Approximate values from a learned model for materials that may not exist

amorphous SiO2/HfO2 with an oxide layer of 75% In and 25% Ta by ML-r2SCAN (remark: a learned potential made the glass; this method failed a lab check; the HfO2 is largely crystalline) → ΔVT -0.12 V